These calculated values have been blurred a little, so none is exact.

Our approximate r2SCAN+rVV10 with HSE06 band edges estimate of the barrier height for holes going from InNbO4 to ZnTe for a film of wolframite InNbO4(110) on zinc-blende ZnTe(110) is about -2.68 eV.
Turning to a film of MoIr3 on AlGaN2(0001) (remark: this method failed its lab check), the approximate r2SCAN with HSE06 band edges n-type Schottky barrier height amounts to about 2.28 eV.
The entry for monolayer antimonene on Ti(10-11) (remark: the sheet didn't stay whole) records the approximate r2SCAN+rVV10 Wad (unrelaxed) as 4.20 J m⁻².
What does approximate HSE06 give for the migration energy along [0 0 1] of the sulfur–vacancy pair moving on the oxygen sublattice in germanium(IV) oxide (P3121, α-quartz, q = 0) (remark: The program warned of excitonic_instability at the lowest form or on the highest hop, so an electronic state may not be the lowest; At the highest saddle the closed shell isn't the lowest electronic state)? about 3.5 eV.
The entry for the Ca_{Al}–Ca_{Al} center in wurtzite aluminium nitride (P63mc) records the approximate HSE06 E_CBM - E(0/+) as about 4.9 eV.
In approximate r2SCAN (VASP, relaxed), the n-SBH change associated with the arsenic dopant replacing silicon at film site 13, next to 6 Ti and 1 Si atoms, in sample 8 of an amorphous Ti0.50Si0.50 contact to silicon is about 0.00 eV.
Method: approximate HSE06; property: Eb (W_{In}^3+ + H_{i}^+ ⇌ (W_{In}–H_{i})^4+, positive if bound); structure: the H_{i}–W_{In} center in indium gallium zinc oxide (P2/m, ordered alloy) (remark: W_In–H_i(+4) may not be converged; W_In(+3) may not be converged); value: -1.19 eV.
For the Ga-on-Si defect in atomic layer 2 (site 3, next to 4 Si atoms) of the Si/amorphous Ni0.50Si0.50 junction, sample 4, approximate HSE06 + spin-orbit coupling gives the segregation energy relative to the bulk as -0.2 eV.
For reference, the approximate r2SCAN migration barrier for 3D percolation for N migration by the interstitial mechanism in LaAlO3 (R-3c, rhombohedral, charge -1) is 1.06 eV.
The approximate r2SCAN (VASP, unrelaxed, k points: 4) value of the segregation energy relative to the bulk for Al-doped a-Ti0.50(Si,Ge)0.50/Si0.5Ge0.5 contact sample 14 (dopant on Si site 1, plane 4, coordination: 2 Ge + 2 Si) is about -0.14 eV.
Evaluating the barrier height for electrons going from Al0.1875Ga0.8125N to In0.125Al0.875N for the Ga0.8125Al0.1875N/Al0.875In0.125N heterojunction, (0001) orientation, at the in-plane lattice constant of Al0.1875Ga0.8125N with approximate HSE06 + spin-orbit coupling gives about 0.42 eV.
According to approximate r2SCAN, the Eb (Ge_{Si}^0 + O_{C}^2+ ⇌ (Ge_{Si}–O_{C})^2+, positive if bound) for the O_{C}–Ge_{Si} center in 4H-carborundum equals 0.41 eV.
Here the n-type Schottky barrier height for YB2 on Ge(111) (remark: this method failed its lab check) is given by approximate r2SCAN with HSE06 band edges as about 0.67 eV.
